Machine-learning estimates for real and hypothetical materials

With ML-DFT-HSE06, we obtain for Nd2CaSnO6 (space group P21/c) a high-frequency relative permittivity of 3.83.
Calculations on Pb3ZnS4 (space group I-43m) with ML-DFT-r2SCAN yield a high-frequency relative permittivity of 10.6.
Calculations on lanthanum indium selenide (La3InSe6) (space group Cmc21) with ML-r2SCAN and r2SCAN+rVV10 yield a high-frequency relative permittivity of 6.67.
Calculations on sodium copper telluride (NaCuTe) (space group I4) with ML-DFT-r2SCAN yield an ε∞ (r2SCAN) of 8.1.
Calculations on RuAlGe3O9 (space group R-3) with ML-DFT-r2SCAN yield an ε∞ (r2SCAN) of 5.05.
With ML-DFT-HSE06, we obtain for Hg3As2Br2 (space group P-1) a high-frequency relative permittivity of 7.90.
With ML-r2SCANh, we obtain for Na2Li4Se6O21 (space group P-1) a high-frequency relative permittivity of 2.49.
Calculations on GeSiSb2As2 (space group P3m1) with ML-DFT-r2SCAN yield a high-frequency relative permittivity of 12.1.
Calculations on zinc magnesium telluride (ZnMg3Te4) (space group P-43m) with ML-DFT-r2SCAN yield an ε∞ (r2SCAN) of 5.58.
With ML-DFT-r2SCAN, we obtain for SrC(BO3)2 (space group R-3) an ε∞ (r2SCAN) of 2.63.
Calculations on bismuth scandium sulfide (BiScS3) (space group P21/m) with ML-r2SCAN and r2SCAN+rVV10 yield a high-frequency relative permittivity of 8.2.
Calculations on K2O (dipotassium oxide) (space group Fm-3m) with ML-DFT-r2SCAN yield a high-frequency relative permittivity of 2.90.